Formula; Functional; Remark; Result
GaP₀.₅₆₂₅Sb₀.₄₃₇₅/Zn₀.₈₇₅Mg₀.₁₂₅Se heterostructure, (110) orientation, at the in-plane lattice constant of GaAs; ML-HSE06 + spin-orbit coupling; this method failed a lab check; valence band step from Zn₀.₈₇₅Mg₀.₁₂₅Se to GaP₀.₅₆₂₅Sb₀.₄₃₇₅ 1.36 eV
AlAs₀.₆₂₅Sb₀.₃₇₅/Al₀.₈₁₂₅Ga₀.₁₈₇₅As heterostructure, (001) orientation, at the in-plane lattice constant of GaAs; ML-HSE06 + spin-orbit coupling; this method failed a lab check; valence band step from Al₀.₈₁₂₅Ga₀.₁₈₇₅As to AlAs₀.₆₂₅Sb₀.₃₇₅ 0.62 eV
In0.5Ga0.5As0.8125P0.1875/InAs0.25P0.75 on InAs(001); ML-HSE06 + spin-orbit coupling; this method failed a lab check; valence band step from InAs₀.₂₅P₀.₇₅ to In₀.₅Ga₀.₅As₀.₈₁₂₅P₀.₁₈₇₅ 0.31 eV
In₀.₉₃₇₅Al₀.₀₆₂₅As₀.₆₈₇₅P₀.₃₁₂₅/InAs heterostructure, (110) orientation, at the in-plane lattice constant of AlP; ML-HSE06 + spin-orbit coupling; this method failed a lab check; valence band step from InAs to In₀.₉₃₇₅Al₀.₀₆₂₅As₀.₆₈₇₅P₀.₃₁₂₅ -0.22 eV
Si0.46875Ge0.53125/Si0.125Ge0.875 on In0.25Ga0.75As(001); ML-HSE06 + spin-orbit coupling; this method failed a lab check; valence band step from Si₀.₁₂₅Ge₀.₈₇₅ to Si₀.₄₆₈₇₅Ge₀.₅₃₁₂₅ -0.20 eV
Hg₀.₆₈₇₅Zn₀.₁₈₇₅Mg₀.₁₂₅S₀.₀₆₂₅Te₀.₉₃₇₅/MgSe₀.₂₅Te₀.₇₅ heterostructure, (001) orientation, at the in-plane lattice constant of CdTe; ML-HSE06 + spin-orbit coupling; this method failed a lab check; valence band step from MgSe₀.₂₅Te₀.₇₅ to Hg₀.₆₈₇₅Zn₀.₁₈₇₅Mg₀.₁₂₅S₀.₀₆₂₅Te₀.₉₃₇₅ 0.90 eV
Hg0.25Cd0.6875Mg0.0625Te/InSb on CdTe(110); ML-HSE06 + spin-orbit coupling; this method failed a lab check; valence band step from InSb to Hg₀.₂₅Cd₀.₆₈₇₅Mg₀.₀₆₂₅Te -0.58 eV
GaAs₀.₈₁₂₅P₀.₁₈₇₅/Al₀.₅₆₂₅Ga₀.₄₃₇₅As₀.₃₇₅P₀.₆₂₅ heterostructure, (110) orientation, at the in-plane lattice constant of GaAs; ML-HSE06 + spin-orbit coupling; this method failed a lab check; valence band step from Al₀.₅₆₂₅Ga₀.₄₃₇₅As₀.₃₇₅P₀.₆₂₅ to GaAs₀.₈₁₂₅P₀.₁₈₇₅ 0.46 eV
In₀.₁₂₅Ga₀.₈₇₅As/AlAs₀.₄₃₇₅Sb₀.₅₆₂₅ heterostructure, (110) orientation, at the in-plane lattice constant of In₀.₂₅Ga₀.₇₅As; ML-HSE06 + spin-orbit coupling; this method failed a lab check; valence band step from AlAs₀.₄₃₇₅Sb₀.₅₆₂₅ to In₀.₁₂₅Ga₀.₈₇₅As -0.19 eV
In0.25Al0.75As0.3125P0.6875/Al0.5Ga0.5As0.4375P0.5625 on ZnSe(110); ML-HSE06 + spin-orbit coupling; this method failed a lab check; valence band step from Al₀.₅Ga₀.₅As₀.₄₃₇₅P₀.₅₆₂₅ to In₀.₂₅Al₀.₇₅As₀.₃₁₂₅P₀.₆₈₇₅ -0.23 eV
AlAs₀.₆₈₇₅P₀.₃₁₂₅/AlP heterostructure, (110) orientation, at the in-plane lattice constant of GaAs; ML-HSE06 + spin-orbit coupling; this method failed a lab check; valence band step from AlP to AlAs₀.₆₈₇₅P₀.₃₁₂₅ 0.26 eV
GaAs₀.₅Sb₀.₅/GaAs₀.₄₃₇₅P₀.₅₆₂₅ heterostructure, (001) orientation, at the in-plane lattice constant of GaAs; ML-HSE06 + spin-orbit coupling; this method failed a lab check; valence band step from GaAs₀.₄₃₇₅P₀.₅₆₂₅ to GaAs₀.₅Sb₀.₅ 0.80 eV
In₀.₅₆₂₅Al₀.₄₃₇₅As/GaAs₀.₄₃₇₅Sb₀.₅₆₂₅ heterostructure, (001) orientation, at the in-plane lattice constant of InP; ML-HSE06 + spin-orbit coupling; this method failed a lab check; valence band step from GaAs₀.₄₃₇₅Sb₀.₅₆₂₅ to In₀.₅₆₂₅Al₀.₄₃₇₅As -0.68 eV
Hg0.375Cd0.125Mg0.5Te/Cd0.75Mg0.25Te on CdS0.125Te0.875(001); ML-HSE06 + spin-orbit coupling; this method failed a lab check; valence band step from Cd₀.₇₅Mg₀.₂₅Te to Hg₀.₃₇₅Cd₀.₁₂₅Mg₀.₅Te 0.04 eV
In0.4375Ga0.5625As0.75P0.25/Al0.9375Ga0.0625P on In0.375Al0.625As(001); ML-HSE06 + spin-orbit coupling; this method failed a lab check; valence band step from Al₀.₉₃₇₅Ga₀.₀₆₂₅P to In₀.₄₃₇₅Ga₀.₅₆₂₅As₀.₇₅P₀.₂₅ 0.56 eV
In0.5Al0.5P/In0.6875Ga0.3125As0.0625P0.9375 on InAs(001); ML-HSE06 + spin-orbit coupling; this method failed a lab check; valence band step from In₀.₆₈₇₅Ga₀.₃₁₂₅As₀.₀₆₂₅P₀.₉₃₇₅ to In₀.₅Al₀.₅P -0.21 eV
Si0.5Ge0.5/In0.1875Al0.625Ga0.1875As on In0.3125Ga0.6875As(001); ML-HSE06 + spin-orbit coupling; this method failed a lab check; valence band step from In₀.₁₈₇₅Al₀.₆₂₅Ga₀.₁₈₇₅As to Si₀.₅Ge₀.₅ 0.61 eV
ZnS₀.₂₅Se₀.₇₅/GaAs heterostructure, (110) orientation, at the in-plane lattice constant of In₀.₂₆₉Ga₀.₇₃₁As; ML-HSE06 + spin-orbit coupling; this method failed a lab check; valence band step from GaAs to ZnS₀.₂₅Se₀.₇₅ -1.04 eV
Si0.625Ge0.375/In0.4375Al0.4375Ga0.125P on Ge0.9Sn0.1(001); ML-HSE06 + spin-orbit coupling; this method failed a lab check; valence band step from In₀.₄₃₇₅Al₀.₄₃₇₅Ga₀.₁₂₅P to Si₀.₆₂₅Ge₀.₃₇₅ 0.75 eV
In₀.₈₇₅Al₀.₁₂₅As/In₀.₈₁₂₅Al₀.₁₈₇₅As₀.₀₆₂₅P₀.₉₃₇₅ heterostructure, (001) orientation, at the in-plane lattice constant of GaAs; ML-HSE06 + spin-orbit coupling; this method failed a lab check; valence band step from In₀.₈₁₂₅Al₀.₁₈₇₅As₀.₀₆₂₅P₀.₉₃₇₅ to In₀.₈₇₅Al₀.₁₂₅As 0.65 eV
Al0.875Ga0.125As0.625P0.375/Si on GaAs(001); ML-HSE06 + spin-orbit coupling; this method failed a lab check; valence band step from Si to Al₀.₈₇₅Ga₀.₁₂₅As₀.₆₂₅P₀.₃₇₅ -0.48 eV
In₀.₁₂₅Ga₀.₈₇₅As₀.₂₅Sb₀.₇₅/InAs₀.₇₅Sb₀.₂₅ heterostructure, (001) orientation, at the in-plane lattice constant of GaSb; ML-HSE06 + spin-orbit coupling; this method failed a lab check; valence band step from InAs₀.₇₅Sb₀.₂₅ to In₀.₁₂₅Ga₀.₈₇₅As₀.₂₅Sb₀.₇₅ 0.24 eV
In0.25Ga0.75As/Zn0.625Cd0.375S0.5Se0.5 on GaAs(001); ML-HSE06 + spin-orbit coupling; this method failed a lab check; valence band step from Zn₀.₆₂₅Cd₀.₃₇₅S₀.₅Se₀.₅ to In₀.₂₅Ga₀.₇₅As 1.19 eV
In0.1875Ga0.8125As0.5625P0.4375/In0.3125Al0.5Ga0.1875P on GaAs(001); ML-HSE06 + spin-orbit coupling; this method failed a lab check; valence band step from In₀.₃₁₂₅Al₀.₅Ga₀.₁₈₇₅P to In₀.₁₈₇₅Ga₀.₈₁₂₅As₀.₅₆₂₅P₀.₄₃₇₅ 0.53 eV